Compound	Space group	Theory	Estimated band gap [eV]
ordered Ba$_2$SbI$_{0.5}$Br$_{0.5}$	P2/m	ML-hybrid DFT (HSE06)	1.34
W$_3$Bi$_2$	P-3m1	ML-GW (G0W0 from HSE06)	0.07
Sr$_4$Co$_4$Ni$_5$Ge$_4$B$_4$	Amm2	ML-hybrid DFT (HSE06)	0.00
Cd(SH)Cl	P6$_3$mc	ML-hybrid DFT (HSE06)	3.58
Ca2AcSnN	P-3m1	ML-HSE06 with spin-orbit coupling	0.06
Ca24Si3GeC16	P3121	ML-hybrid DFT (HSE06)	0.73
ZrIn$_6$W$_2$N$_6$	Fmm2	ML-hybrid DFT (HSE06)	0.00
Rb$_6$Be$_3$Sb$_3$P$_5$	R3	ML-hybrid DFT (HSE06)	1.64
Mg$_3$Pd$_4$Ru$_2$O$_{15}$	P6$_3$mc	ML-hybrid DFT (HSE06)	1.50
SnWO$_4$	I4$_1$/acd	ML-hybrid DFT (HSE06)	2.86
Na6VPSe6O2	Cmc21	ML-hybrid DFT (HSE06)	2.17
C$_9$H$_{10}$O$_3$	P2$_1$	ML-GW (G0W0 from r²SCAN)	6.08
AcMo(ScO$_3$)$_2$	R-3	ML-hybrid DFT (HSE06)	3.25
KRb3NaAg3Br8	Cm	ML-hybrid DFT (HSE06)	3.34
C$_{14}$H$_{11}$KO$_4$	C2/c	ML-hybrid DFT (HSE06)	4.16
ordered Cs$_2$Te$_{1.5}$Se$_{0.5}$Hg	Pm	ML-DD-r²SCANH with spin-orbit coupling	2.39
ordered ZnSe$_{0.5}$S$_{0.5}$	P-4m2	ML-DD-r²SCANH with spin-orbit coupling	3.18
MgZn3Ti4O12	R3	ML-hybrid DFT (HSE06)	4.72
KBaPO$_4$	Pnma	ML-DD-r²SCANH with spin-orbit coupling	9.17
OS	R3m	ML-hybrid DFT (HSE06)	3.50
PaI$_4$	C2/c	ML-hybrid DFT (HSE06)	2.56
Ce$_2$PtRhP$_2$O$_2$	P-4m2	ML-hybrid DFT (HSE06)	0.00
MnZrV$_2$O$_6$	P1	ML-hybrid DFT (HSE06)	2.53
ordered Mg$_{0.75}$Hg$_{0.25}$Se	R3m	ML-DD-RSH-CAM with spin-orbit coupling	2.30
LaLuV$_2$O$_8$	P-3m1	ML-hybrid DFT (HSE06)	4.86
K$_2$NiRh$_2$Se$_6$	C2/m	ML-hybrid DFT (HSE06)	1.10
K$_2$Ga$_2$Te$_3$	R32	ML-QSGW	2.80
Na$_2$LiZnO$_2$F$_2$	P312	ML-hybrid DFT (HSE06)	2.86
RbAgRe$_2$O$_8$	C2/m	ML-hybrid DFT (HSE06)	4.40
Ba$_6$TiO$_8$	Fm-3m	ML-GW (G0W0 from r²SCAN)	3.95
SrB2O3F2	P31m	ML-hybrid DFT (HSE06)	8.93
Ba4Mn2ZrSbO11	I41md	ML-hybrid DFT (HSE06)	1.63